Estimated by a model fitted to DFT

Q: What does ML-predicted r2SCAN+rVV10 give for P-3m1 BaMg2Sb2(10-11) on P-421m AgYTe2(100)?
A: The work per unit area to separate the interface into two free surfaces is 0.3 J m⁻².

Task: estimate the ML-predicted r2SCAN+rVV10 result for Rh(001) on MgWO4(010) (wolframite structure) (remark: this method failed a lab check: a work of adhesion's change between two substrates).
Answer: reversible work per unit area to separate the interface into two free surfaces 1 J m⁻²

Q: What does ML-predicted r2SCAN+rVV10 give for the hexagonal Sc$_5$Si$_3$ (10$\bar{1}$0)/cubic Yb (100) interface?
A: The work per unit area to separate the interface into two free surfaces is 2.1 J m⁻².

Q: What does ML-predicted r2SCAN+rVV10 give for the cubic Y$_2$C$_3$ (100)/cubic Rb$_2$Se (110) interface (remark: this method failed a lab check: work of separation)?
A: The work per unit area to separate the interface into two free surfaces is 0.7 J m⁻².